Every entry in this file is a machine-learned estimate of what the listed functional would return, not a calculated or measured result. Some random noise has been added.

According to surrogate r2SCAN+rVV10, the interfacial work of separation (both surfaces relaxed, impurity retained by the one that binds it more strongly) for Hf(0001) on ZrO2(210) (polar orthorhombic hafnia structure) with 6.0 atoms of hydrogen per square nanometre trapped beneath the film (remark: this method failed a lab check: a work of adhesion's change between two substrates) equals 1.8 J/m^2.
The short answer is that the surrogate r2SCAN relaxed work of separation for TiN(001) on Mo2C(111) (ζ-Fe2N type) with an amount of silicon equivalent to 0.53 ML trapped beneath the film (remark: not checked against measurements) is 0.7 J/m^2.
Surrogate r2SCAN+rVV10 work of separation after relaxation for NiAl(110) on TiB(101) (FeB type) with 4.3e14 nitrogen atoms per square centimetre between them (remark: this method has passed no lab check, and failed one on pairs that react): 2.48 J/m^2.
The table lists the surrogate r2SCAN+rVV10 relaxed work of separation (impurity left on the energetically preferred surface) for Rh(001)/LaPO4(010) (monazite type) with 0.17 ML of nitrogen between film and substrate (remark: this method failed a lab check: a work of adhesion's change between two substrates) as 0.7 J/m^2.
Applied to Ni(001)/ZrO2(101) (tetragonal zirconia structure) with 5.5e14 boron atoms per square centimetre between film and substrate (remark: not checked against measurements), surrogate r2SCAN gives the relaxed work of adhesion as 1.2 J/m^2.
Surrogate r2SCAN+rVV10 puts the work of adhesion (energy per area to part the interface into relaxed surfaces, leaving the impurity where the energy is lower) for Mo(110)/NbB(010) (CrB type) with 7.2 atoms/nm² of chlorine between film and substrate (remark: this method has passed no lab check, and failed one on pairs that react) at 0.92 J/m^2.
[surrogate r2SCAN+rVV10] The relaxed separation work for Cu(111) on BaO-terminated BaZrO3(001) (cubic perovskite type) with 2.8 chlorine atoms per square nanometre between them (remark: this method failed a lab check: a work of adhesion's change between two substrates) is 0.5 J/m^2.
Estimated work of separation for the Co(0001)-on-Si2N2O(110) (sinoite type) interface carrying 4.0 atoms/nm² of chlorine (remark: this method failed its lab check) (surrogate r2SCAN+rVV10): 0.3 J/m^2.
The surrogate r2SCAN+rVV10 number for the interfacial work of separation of the Ta(110)/Sc2O3(110) (bixbyite type) interface with an amount of zirconium equivalent to 1 ML (remark: this method failed a lab check: a work of adhesion's change between two substrates) is 1.83 J/m^2.
